BaZn(CO3)F2 in #176, S_F, in the growth that favours it most; ML-r2SCAN with HSE06 band edges (remark: further charges may be stable); midgap formation energy 2.53 eV
MgCdGe2P4 in #82, C_P; an ML model of the study of a defect (r2SCAN, against HSE06's band edges) (remark: further charges may be stable); energy of formation of the defect with the Fermi energy at the gap centre, in the growth limit that favours it 2.32 eV